Approximate values from a learned model for possibly hypothetical materials (not first-principles results)

When Cs2Ag2HfTe4 (space group C222) is calculated with ML-r2SCAN+rVV10, the modulus of rigidity is 12.1 GPa.